# Output of a DFT surrogate for known or invented materials (not simulated directly)

At the ML-DFT (r2SCAN) level, Ta and C on each other's sites in rhombohedral PtTa2C in R-3m, #166 (charge: 0) shows an E_f (close antisite pair) of 7.12 eV.
At the ML-DFT (r2SCAN) level, trigonal Ga4Sc2O9 in P-3c1, #165 shows a static dielectric constant κ of 16.9.
According to ML-DFT (r2SCAN), melt-quenched amorphous FeNbPbP (atomic ratio Fe:Nb:Pb:P = 62:9:6:23) (remark: a learned potential made the glass; the modulus is about 15% above a fully relaxed glass's) has a modulus of elasticity of 125 GPa.
At the ML-r²SCAN+rVV10 level, SrCaPb2Cl8 in P-1 shows a hole effective mass of 1.98 m_0.
At the ML-DFT (r2SCAN) level, tetragonal SnSc5Se4 in I4/m, #87 shows a ΔEf of -1.59 eV atom⁻¹.
At the ML model of a dielectric-dependent hybrid with spin–orbit coupling level, the β-Al0.25In0.5Ga1.25O3/β-Ga2O3 heterojunction, (001) orientation, at the in-plane lattice constant of β-Al1.25In0.5Ga0.25O3 (remark: this method failed a lab check) shows a ΔEc (second layer relative to the first layer) of 0.16 eV.
According to ML-DFT-PBEsol, orthorhombic NiCaB2 in Cmcm, #63 has a bulk modulus of 120 GPa.
According to an ML model of the study of adsorption in HSE06+D4 (starting from r²SCAN's structures), the chalcopyrite zinc silicon nitride(110) surface has an O adsorption energy (HSE06+D4) of 1.79 eV.
According to ML-DFT (r2SCAN), RhInSeO6 in P-31c (remark: without LO-TO splitting) has a top zone-centre optical mode of 724 cm⁻¹.
At the ML-r²SCAN+rVV10 level, TcTi in Cmmm shows an estimated band gap of 0.00 eV.
According to ML-DFT (r2SCAN), orthorhombic LiVO5Te in P212121, #19 has a conduction-band effective mass of 7.0 m_0.
According to ML-r²SCAN+rVV10, a dilute Mn solute in P in Cmce has a solution energy E_sol (elemental solute reference) of 0.64 eV.
At the ML-r²SCAN+rVV10 level, the orthorhombic Ho2PoSe2(011) surface in Immm, #71 (remark: 4f levels left out) shows a valence band maximum below the vacuum level of 5.58 eV.
At the ML-hybrid DFT (HSE06) level, monoclinic GeTe7Pd8S8 in C2/c, #15 shows an estimated band gap of 0.00 eV.
According to ML-DFT (r2SCAN), rhombohedral TlPO3 (thallium metaphosphate) in R-3, #148 has a ΔEf of -1.99 eV atom⁻¹.
At the ML-DFT (r2SCAN) level, Ca6PoO8 in Fm-3m shows a ΔEf of -2.83 eV atom⁻¹.
At the ML-DFT (r2SCAN) level, CrTl on a HfO2 substrate (remark: a learned potential made the glass; this method failed a lab check) shows an effective workfunction Φ_eff of 3.92 eV.
At the ML model of a dielectric-dependent hybrid with spin–orbit coupling level, the KTa0.75Sb0.25O3/KNbO3 heterojunction, (001) orientation, at the in-plane lattice constant of Sr0.5Pb0.5Hf0.5Sn0.5O3 (remark: this method failed a lab check) shows a ΔEv (first layer relative to the second layer) of -0.37 eV.
According to ML-DFT (r2SCAN), a Pd2Ge/CdZnTe2(001) Schottky junction has an interface energy per unit area of 0.89 J m-2.
At the ML-DFT (r2SCAN) level, largely disordered Cu3Zr on a SiO2 substrate (remark: a learned potential made the glass) shows an unrelaxed work of separation of 2.12 J m-2.
At the ML-DFT (r2SCAN) level, the tetragonal In3Ir(101) surface in P42/mnm, #136 shows a surface formation energy of 0.85 J m-2.
At the ML-DFT (r2SCAN) level, monoclinic Sc3Si2Se8Br in C2/c, #15 shows a static dielectric constant κ of 12.2.
At the ML-r²SCAN+rVV10 level, the triclinic Ag2HP3O9(100) surface in P-1, #2 (from the bulk band edges) shows a valence band maximum below the vacuum level of 6.74 eV.
At the ML-r²SCAN+rVV10 level, trigonal Gd2O2(CN2) (gadolinium dioxymonocyanamide) in P-3m1, #164 shows a bulk modulus of 126 GPa.
At the ML-DFT (r2SCAN) level, the tetragonal ZrFe5Nb4(001) surface in P4/mmm, #123 shows a r2SCAN-calculated fluorine adsorption energy ΔE_F of -2.57 eV.
At the ML-r²SCAN+rVV10 with HSE06 band edges level, the point defect Br_Se in tetragonal Zn2TeSe in P-4m2, #115 (at the chemical potential limit most favorable to the defect) (remark: further charges may be stable) shows an E_form (EF at midgap) of 0.38 eV.
At the ML-DFT (r2SCAN) level, cubic CaLiP in F-43m, #216 shows an estimated band gap of 2.02 eV.
According to ML-DFT (r2SCAN), orthorhombic CeCa2O4 in Pbam, #55 has a conduction-band effective mass of 34 m_0.
According to ML-DFT (r2SCAN), orthorhombic Sr2Nb2O7 (strontium pyroniobate) in Cmcm, #63 has a conduction-band effective mass of 0.91 m_0.
At the ML-r²SCAN+D3 level, glassy GeAsSbTe (atomic ratio Ge:As:Sb:Te = 7:6:24:63) (remark: a learned potential made the glass) shows an estimated energy gap excluding band tails of 0.94 eV.
According to ML-DFT (r2SCAN), Na and Ta on each other's sites in trigonal NiTa2Na7O10 in P-3m1, #164 (charge: 0) has an E_f (close antisite pair) of 2.53 eV.
According to an ML model of a dielectric-dependent hybrid with spin–orbit coupling, SrZr0.75Hf0.25O3/Ca0.5Pb0.5Zr0.5Hf0.5O3 on SrZr0.75Sn0.25O3(001) (remark: this method failed a lab check) has a ΔEc (second layer relative to the first layer) of -0.09 eV.